Estimated by a model fitted to DFT

Calculations on the fcc Au (110)/orthorhombic NiSi (011) interface with estimated r²SCAN+rVV10 yield a work of separation of 2.49 J/m².
Calculations on the tetragonal YSi$_{2}$ (001)/tetragonal ZrH$_{2}$ (101) interface with estimated r²SCAN+rVV10 yield a work of separation of 2.17 J/m².
With estimated r²SCAN+rVV10, we obtain for Pm-3m RuAl(111) on Fd-3m SrPd2(111) a work of separation of 2.59 J/m².
Calculations on P-62m Pt2Ge(10-10) on R-3c LaCuO3(01-12) with estimated r²SCAN+rVV10 yield a work of separation of 2.48 J/m².
With estimated r²SCAN+rVV10, we obtain for the orthorhombic Co$_{2}$Si (101)/thortveitite-type In$_{2}$Si$_{2}$O$_{7}$ (010) interface (remark: this method failed a lab check: work of separation) a work of separation of 2.68 J/m².
Calculations on the TaN (10-11) [P-6m2]/monoclinic Pt$_{3}$Si (10-1) interface with estimated r²SCAN+rVV10 yield a work of separation of 4.54 J/m².
With estimated r²SCAN+rVV10, we obtain for P4/mmm MnPt(110) on Pnma MoO3(100) (remark: this method failed a lab check: work of separation) a work of separation of 1.7 J/m².
Calculations on Au(001) on Ni2B(101) (CuAl2 structure) with estimated r²SCAN+rVV10 (remark: this method has passed no lab check, and failed one on pairs that react) yield a work of separation of 3.03 J/m².
With estimated r²SCAN+rVV10, we obtain for the fcc Cu (111)/orthorhombic PtGe (011) interface a work of separation of 2.37 J/m².
Calculations on Pt3Sn(111) on YSi(010) (CrB structure) with estimated r²SCAN+rVV10 (remark: this method has passed no lab check, and failed one on pairs that react) yield a work of separation of 2.93 J/m².
With estimated r²SCAN+rVV10, we obtain for Mg (0001)/ZrO$_{2}$ (111) (baddeleyite structure) (remark: this method failed a lab check: a work of adhesion's change between two substrates) a work of separation of 0.8 J/m².
Calculations on the cubic BaMoO$_{3}$ (110)/cubic ZnSe (110) interface with estimated r²SCAN+rVV10 (remark: this method failed a lab check: work of separation) yield a work of separation of 1.04 J/m².
Calculations on the rhombohedral RbLuO$_{2}$ (0001)/rhombohedral NaYS$_{2}$ (0001) interface with estimated r²SCAN+rVV10 yield a work of separation of 1.11 J/m².
Calculations on P21/c Pt5Se4(001) on Fm-3m LaH2(110) with estimated r²SCAN+rVV10 yield a work of separation of 1.77 J/m².
With estimated r²SCAN+rVV10, we obtain for P-4m2 InGaAs2(001) [zincblende (100)] on Pnma SrHfO3(010) a work of separation of 1.39 J/m².
Calculations on the β-Mo$_{2}$N (001)/β-PbF$_{2}$ (111) interface with estimated r²SCAN+rVV10 (remark: this method failed a lab check: work of separation) yield a work of separation of 1.07 J/m².